# Values estimated by a neural network for materials that may not exist (not simulated directly)

With ML-DFT (r2SCAN), we obtain for the (001) facet of Ba<sub>2</sub>Mg(BO<sub>3</sub>)<sub>2</sub> in No. 61 an ionization energy of 4.35 eV. Calculations on a neutral O vacancy in Ba2FeB6O12 in R-3 (O-rich) with ML-DFT (r2SCAN) yield a formation energy of 5.96 eV.